{"formula": "(01-12)-oriented La₆BaLi₃NaO₁₂ surface", "sg": "R-3", "xc": "ML-r2SCAN meta-GGA", "surface energy [J/m²]": 0.80}
{"formula": "(105)-oriented CdBaP₂ surface", "sg": "I4/mmm", "xc": "ML-r²SCAN+rVV10", "work function [eV]": 3.26}
{"formula": "Hf₈GeC₃N₁₆", "sg": "P-3m1", "case": "neutral N vacancy, under nitrogen-rich conditions", "xc": "ML-r2SCAN meta-GGA", "formation energy [eV]": 2.10}
{"formula": "a-HfSiO₄/NbAl interface", "xc": "ML-r2SCAN meta-GGA", "remark": "a learned potential made the glass; this method failed a lab check", "effective work function [eV]": 4.03}
{"formula": "a-Ta₀.₇Mg₀.₃O₂.₀₅/monolayer MoTe₂ insulator-semiconductor interface", "xc": "ML-r²SCAN with hybrid band edges", "remark": "a learned potential made the glass; this method failed a lab check", "electron barrier [eV]": 1.10}
{"formula": "Ni₆Co₂Sc₂Mg₃Ca₃Ge₈", "sg": "C2/m", "xc": "ML-r2SCAN meta-GGA", "bulk modulus [GPa]": 94}
{"formula": "GaZnAgTe₃", "sg": "Cc", "xc": "ML-r²SCAN+rVV10", "estimated band gap [eV]": 0.84}
{"formula": "trigonal Ta₂C(01-11)/δ-ZnCl₂(110)", "xc": "ML-r²SCAN+rVV10 with HSE06 band edges", "remark": "this method failed a lab check", "electron barrier [eV]": 1.55}
{"formula": "Ba₀.₅Pb₀.₅Hf₀.₇₅Ge₀.₂₅O₃/BaZrO₃ grown on PbTiO₃(001)", "xc": "an ML model of a dielectric-dependent hybrid + spin-orbit coupling", "remark": "this method failed a lab check", "electron barrier from the first layer into the second [eV]": 0.15}
{"formula": "USr₂Tl₂S₆", "sg": "C2/m", "xc": "ML-r²SCAN+rVV10", "shear modulus [GPa]": 15.5}
{"formula": "GaAl₂YN₄", "sg": "Cmm2", "case": "neutral N vacancy, under nitrogen-rich conditions", "xc": "ML-r2SCAN meta-GGA", "formation energy [eV]": 3.81}
{"formula": "non-crystalline HfSiTaOx (Hf:Si:Ta = 39:35:26)", "xc": "ML-r²SCAN+rVV10", "remark": "a learned potential made the glass", "density [g/cm³]": 6.24}
{"formula": "Ga(010) bonded to CaMoO₄(001) (scheelite structure)", "xc": "ML-r²SCAN+rVV10 with HSE06 band edges", "electron barrier [eV]": 0.53}
{"formula": "Zn(0001) bonded to Mo-terminated Mo₃Si(110) (A15 structure)", "xc": "ML-r²SCAN+rVV10", "remark": "this method failed a lab check", "work of separation [J/m²]": 3.24}
{"formula": "Tb3YVCr3O15", "sg": "I4122", "case": "(001) surface", "xc": "ML-r²SCAN+rVV10", "remark": "4f levels left out", "ionization potential [eV]": 5.25}
{"formula": "B2 TiTc(100)/hexagonal Si₃N₄(10-10)", "xc": "ML-r²SCAN+rVV10 with HSE06 band edges", "remark": "this method failed a lab check", "electron barrier [eV]": 3.22}
{"formula": "MgSiO3", "sg": "C2/c", "case": "Li on Mg's site", "xc": "ML-DD-RSH-CAM", "remark": "further charges may be stable", "transition level above valence band (0/-1) [eV]": 2.74}
{"formula": "FeCo₆O₄At₂·3H₂O", "sg": "C2/c", "xc": "ML-r²SCAN+U+rVV10", "mean electron effective mass [electron masses]": 4.2}
{"formula": "LaB₆", "sg": "Pm-3m", "case": "neutral B vacancy, under boron-rich conditions", "xc": "ML-r2SCAN meta-GGA", "formation energy [eV]": 3.40}
{"formula": "amorphous Ge67Sr25Sc8 oxide", "xc": "ML-HSE06 hybrid DFT", "remark": "a learned potential made the glass", "estimated gap with tail states [eV]": 4.69}
{"formula": "Ni₃Nb₈Be₆K₄O₃₁", "sg": "R32", "case": "evaluated at temperature T = 300 K", "xc": "ML-r²SCAN+U", "isotopically pure lattice thermal conductivity [W/(m K)]": 3.3}
{"formula": "(120)-oriented NaNb₂O₈P surface", "sg": "P2₁2₁2₁", "xc": "ML-r2SCAN meta-GGA", "ionization potential [eV]": 7.24}
{"formula": "Au₇Mo₈Ac₁₆ClO₄₈", "sg": "P3m1", "xc": "ML-r²SCAN+U", "hole mass [m_e]": 8.4}
{"formula": "Be₂Ba₂Si₃O₁₆", "sg": "P-1", "xc": "ML-r2SCAN meta-GGA", "shear modulus [GPa]": 35.3}
{"formula": "Ba6Y7Hg2Te4S8", "sg": "R-3", "xc": "ML-r²SCAN+rVV10", "formation energy [eV per atom]": -2.00}
{"formula": "CuGeSiP3", "sg": "Cc", "xc": "ML-r²SCAN+rVV10", "bulk modulus [GPa]": 100}
{"formula": "Ge/GaAs0.1875P0.8125 on GaAs0.375P0.625(110)", "xc": "ML-HSE06 + spin-orbit coupling", "remark": "this method failed a lab check", "electron barrier from the first layer into the second [eV]": 0.45}
{"formula": "AlLi₅O₄", "sg": "Pbca", "case": "substitutional N on the O site", "xc": "ML-r²SCAN with HSE06 band edges", "remark": "further charges may be stable", "transition level above valence band (0/-1) [eV]": 3.36}
{"formula": "C4H5N3", "sg": "C2/c", "xc": "ML-r²SCAN+rVV10", "remark": "without LO-TO splitting", "highest zone-center phonon frequency [cm⁻¹]": 3305}
{"formula": "NbAlO₄", "sg": "C2/m", "case": "Al vacancy diffusion, ion charge: 3, path: the easiest", "xc": "ML-r²SCAN on a learned potential's paths", "migration barrier [eV]": 1.86}
{"formula": "GeS₂", "sg": "P-4", "case": "evaluated at temperature T = 300 K", "xc": "ML-r²SCAN+rVV10", "isotopically pure lattice thermal conductivity [W/(m K)]": 7.0}
{"formula": "Ti2FeNiSb2", "sg": "R3m", "case": "Fe vacancy", "xc": "ML-HSE06 hybrid DFT", "remark": "further charges may be stable", "transition level above valence band (0/-1) [eV]": 0.93}